Estimates only: a machine-learned model predicted what each named method would give, and no value below is a calculation or measurement. Some random noise has been added.

The ML-HSE06 result for the pair stabilization energy (energy saved by combining two neutral defects into a neutral complex) of substitutional Ni on the Si site and an extra Zn atom between lattice sites side by side in zircon, ZrSiO4 is 6.1 eV.
For germanium with the Co_Ge substitutional defect sitting right next to an interstitial Hf atom, we find the ML-HSE06 defect-pair binding energy (all species neutral, positive for attraction) to be 2.4 eV.
Note on Ge at a site normally held by Si at the interface between Pt3Ga and Si(001) (remark: an idealized interface): segregation energy (best interface site versus semiconductor bulk, negative values favour pile-up) with ML-r2SCAN is -0.2 eV.
For B on the Sn sublattice and the S-on-O substitution side by side in SnO (P4/nmm), the ML-HSE06 neutral binding energy (referenced to the two isolated neutral defects, positive if pairing is favoured) is 0.4 eV.
[ML-r2SCAN] The interface segregation energy (lowest-energy interface site minus semiconductor bulk site) for substitutional P where ZrNi2Si2 meets Si(001) (remark: an idealized interface) is about -1.2 eV.
